Estimated by a model fitted to DFT

estimated HSE06 run on wurtzite GaN, Ti_Ga-Cu_i complex (remark: shallow levels aren't counted) finished: ε(+1/0) above the valence band maximum = 2.79 eV
estimated HSE06 run on alpha-quartz SiO2, complex of aluminum on the silicon site and interstitial oxygen (remark: shallow levels aren't counted) finished: 0/-1 thermodynamic level (from VBM) = 2.78 eV
estimated HSE06 run on monoclinic HfO2 (P21/c), Y on Hf's site next to interstitial Be (remark: shallow levels aren't counted) finished: energy of the +1/-1 transition above the valence band top = 4.58 eV
ML-predicted HSE06 run on α-Al2O3, substitutional antimony on the aluminum sublattice beside hafnium in place of one aluminum atom (remark: shallow levels aren't counted) finished: transition level above valence band (-1/-2) = 7.36 eV